Approximate values from a learned model (not first-principles results):

According to ML-r²SCAN, the (100) facet of TbB6 (Pm-3m) has a tensile surface stress τ averaged over in-plane directions of 0.36 N/m.
At the ML-r²SCAN level, the (013) surface of MgSiAsP (I212121) shows a tensile surface stress τ averaged over in-plane directions of 1.16 N/m.
According to ML-r2SCAN+rVV10, the (100) surface of K2CuBi (Cmcm) has a tensile surface stress τ averaged over in-plane directions of 0.34 N/m.
At the ML-r²SCAN level, the (112) facet of Sn2Ti (I4/mcm) shows a tensile surface stress τ averaged over in-plane directions of 1.49 N/m.
According to ML-r²SCAN, the (001) facet of Ir2VGe8 (P21/m) has a tensile surface stress τ averaged over in-plane directions of 0.30 N/m.
According to ML-r²SCAN, the (001) surface of Ba4InSb3O12 (C2/m) has a tensile surface stress τ averaged over in-plane directions of 0.18 N/m.
According to ML-r²SCAN, the (10-11) surface of Zn2SiO4 (R-3) has a tensile surface stress τ averaged over in-plane directions of -0.13 N/m.
At the ML-r2SCAN+U level, the (10-1) surface of Cs2ZnH4F10 (P21/c) shows a tensile surface stress τ averaged over in-plane directions of 0.05 N/m.
According to ML-r2SCAN+rVV10, the (11-20) surface of MgCdTeS (R3m) has a tensile surface stress τ averaged over in-plane directions of 0.30 N/m.
At the ML-r²SCAN level, the (100) facet of BeMg4S5 (I-4) shows a tensile surface stress τ averaged over in-plane directions of 0.07 N/m.
At the ML-r²SCAN level, the (001) facet of TcGd2O6 (P212121) shows a tensile surface stress τ averaged over in-plane directions of 0.01 N/m.
At the ML-r²SCAN level, the (011) facet of Ti2ZrO5 (Pmmn) shows a tensile surface stress τ averaged over in-plane directions of 1.70 N/m.
At the ML-r²SCAN level, the (210) surface of Y3InO (Pm-3m) shows a tensile surface stress τ averaged over in-plane directions of 1.15 N/m.
At the ML-r²SCAN level, the (100) facet of RuTaSi (Pnma) shows a tensile surface stress τ averaged over in-plane directions of -0.46 N/m.
At the ML-r²SCAN level, the (101) facet of zircon-type CrErO4 shows a tensile surface stress τ averaged over in-plane directions of -0.18 N/m.
According to ML-r²SCAN, the (114) facet of Sn4Co4Ba3 (Immm) has a tensile surface stress τ averaged over in-plane directions of 0.34 N/m.
At the ML-r2SCAN+rVV10 level, the (001) surface of Sn (C2/m) shows a tensile surface stress τ averaged over in-plane directions of 0.47 N/m.
According to ML-r²SCAN, the (111) facet of ErCo4SiNi3HgPt (Cmmm) has a tensile surface stress τ averaged over in-plane directions of 1.84 N/m.
At the ML-r²SCAN level, the (100) facet of RuZnAs (Pnma) shows a tensile surface stress τ averaged over in-plane directions of 0.30 N/m.
At the ML-r²SCAN level, the (110) facet of V7Fe2SiSnGe (Fm-3m) shows a tensile surface stress τ averaged over in-plane directions of 1.45 N/m.
According to ML-r2SCAN+rVV10, the (011) facet of Sc3As2Te (Immm) has a tensile surface stress τ averaged over in-plane directions of 0.84 N/m.
At the ML-r2SCAN+rVV10 level, the (110) facet of AgSrTe2Se4 (I-42m) shows a tensile surface stress τ averaged over in-plane directions of 0.51 N/m.
At the ML-r²SCAN level, the (001) surface of MgCdZn2S4 (I-42m) shows a tensile surface stress τ averaged over in-plane directions of -0.45 N/m.
At the ML-r²SCAN level, the (100) surface of Zr5Si4 (P41212) shows a tensile surface stress τ averaged over in-plane directions of 1.65 N/m.